formula	space group	case	functional	remark	transition level below conduction band (0/-1) [eV]
Be2B2O5	Cc	interstitial Be	ML-DD-RSH-CAM	further charges may be stable	2.81